Task: estimate the ML-r²SCAN result for Ni4HfTe (P-62m).
Answer: predicted bandgap 0.00 eV